Wherever a method is named below, the value is a machine-learned estimate of what it would give, not a calculation or measurement. Some random noise has been added.

[ML-predicted HSE06] The neutral binding energy (referenced to the two isolated neutral defects, positive if pairing is favoured) for the 1NN complex of a single O interstitial with a single N atom replacing C in 4H-SiC is about 2.6 eV.
ML-predicted HSE06 defect binding energy (pair and separate parts all uncharged, positive means bound) for monolayer MoSe2 with one Sc atom adsorbed on the sheet sitting right next to Al occupying one Mo site: about 2.7 eV.
[ML-predicted HSE06] The defect binding energy (pair and separate parts all uncharged, positive means bound) for a complex of Bi substituting for S and one Ru atom in an interstitial position at nearest-neighbour separation in zinc-blende ZnS is 3.3 eV.
The value we adopt for the ML-predicted HSE06 defect-pair binding energy (all species neutral, positive for attraction) of an extra Co atom between lattice sites as a nearest neighbour of the Fe_i defect in bulk 2H-MoS2 is 0.8 eV.
ML-predicted HSE06 pair binding energy for the V_Sb defect next to P at a site normally held by Ga in GaSb (remark: all defects neutral): 2.6 eV.
For reference, the ML-predicted HSE06 binding energy (drop in energy from two distant neutral defects to one neutral pair) for a pair of adjacent defects in LaAlO3 comprising one Cu atom in place of a host La atom and the C-on-Al substitution is 4.8 eV.
For interstitial Zr paired with Al on the Y sublattice at nearest-neighbour distance in Y2O3 (Ia-3), the ML-predicted HSE06 neutral binding energy (referenced to the two isolated neutral defects, positive if pairing is favoured) is about 2.2 eV.
The ML-predicted HSE06 defect-pair binding energy for one Ge atom in place of a host La atom and a single O interstitial on neighbouring sites in rhombohedral LaAlO3 (remark: all defects neutral) is 4.0 eV.
For the 1NN complex of substitutional S on the Se site with a single Zn adatom in monolayer MoSe2, ML-predicted HSE06 gives the neutral-state binding energy as 1.08 eV.
The ML-predicted HSE06 value of the binding energy (energy released when two neutral defects form a neutral pair) for the Ru interstitial next to Te at a site normally held by Sb in GaSb (F-43m) is 0.4 eV.
Checked the ML-predicted HSE06 defect-defect binding energy for a defect pair in TiO2 (P42/mnm) with interstitial Ti next to Br at a site normally held by O (remark: all defects neutral) and got about -0.7 eV.
If you need the binding energy (energy released when two neutral defects form a neutral pair) for zinc-blende CdTe with a single Ta interstitial sitting right next to one Cr atom in an interstitial position, ML-predicted HSE06 gives 3.42 eV.
